Wherever a method is named below, the value is a machine-learned estimate of what it would give, not a calculation or measurement. Some random noise has been added.

The table lists the ML-estimated r2SCAN interface segregation energy (lowest-energy interface site minus semiconductor bulk site) for an extra Fe atom between lattice sites located at the Si(111)/VGe2 (CrSi2 type) boundary (remark: an idealized interface) as -2.33 eV.
Within ML-estimated HSE06, the interstitial trapping energy (energy before capture minus energy after, neutral charge states throughout) for the complex formed when a single F interstitial joins the vacancy-centred N2V cluster in Si comes to 2.59 eV.
Estimated work of separation (relaxed, with the impurity staying on whichever surface gives the lower energy) for Ni(111) bonded to Hf-ended SrHfO3(101) (orthorhombic perovskite structure) with 9.8 atoms/nm² of S in between (remark: this method failed a lab check: a work of adhesion's change between two substrates) (ML-estimated r2SCAN+rVV10): 0.31 J/m².
The entry for a complex of one vacancy and one S and three Zn on adjoining lattice sites in germanium records the ML-estimated HSE06 total binding energy (fully separated minus clustered, neutral charge states throughout) as 4.76 eV.
As for a defect pair in Si with F at a site normally held by Si next to substitutional Te, the pairing energy (isolated neutral defects minus neutral pair, positive if bound) with ML-estimated HSE06 comes out at about 2.1 eV.
At the ML-estimated HSE06 level, the complex binding energy (sum of the two neutral formation energies minus that of the neutral pair) for Au at a site normally held by Si and a single Te atom replacing O in adjacent positions in the HfSiO4 lattice is 4.53 eV.
If you need the dopant segregation energy (best interface site relative to the semiconductor interior, negative if the interface is preferred) for substitutional N on the Ge site at the Al/Ge(001) interface (remark: an idealized interface), ML-estimated r2SCAN gives -3.6 eV.
Going by ML-estimated r2SCAN+rVV10, the work of separation (relaxed separated slabs minus the joined interface, per unit area, with the impurity on its preferred side) for the Au(001)/rutile-type GeO2(100) boundary decorated with 1.00 ML of B (remark: this method failed a lab check: a work of adhesion's change between two substrates) should be 1.2 J/m2.
Here the relaxed work of separation (cost per unit area of detaching the film, with the impurity on the more favourable face) for the In(101)/lithium niobate-type LiNbO3(11-20) boundary decorated with an amount of P equivalent to 0.72 ML (remark: this method failed a lab check: a work of adhesion's change between two substrates) is given by ML-estimated r2SCAN+rVV10 as 0.8 J/m².
